Crystal	Symmetry	Theory	Efficiency of an ideal solar cell 0.5 μm thick by direct absorption [%]
tetragonal K2NbI5Br	I4mm, tetragonal	ML-r2SCAN+rVV10 shifted to the HSE06 gap	18.0